{"compound": "amorphous La52Al25Si23 oxide", "method": "ML-r²SCAN", "remark": "a learned potential made the glass", "ΔE_f [eV/atom]": -3.43}
{"compound": "AuCr4Se8", "space_group": "F-43m", "method": "ML-r2SCAN+rVV10", "modulus of elasticity in shear [GPa]": 15.2}